Estimates for ideal, clean interfaces

| Formula | Functional | Remark | Work of separation [J/m²] |
|---|---|---|---|
| P-3m1 MgCl2(0001) on R-3 CrBr3(0001) | ML-predicted r2SCAN+rVV10 | - | 0.21 |
| AcH2(110) deposited on Ta3Al2C(110) | ML-predicted r2SCAN+rVV10 | - | 1.97 |
| GaSb(110) deposited on NaAlF4(010) | ML-predicted r2SCAN+rVV10 | - | 0.2 |
| Cu(001) on KCl(110) (rock salt structure) | ML-predicted r2SCAN+rVV10 | this method failed a lab check: a work of adhesion's change between two substrates | 0.54 |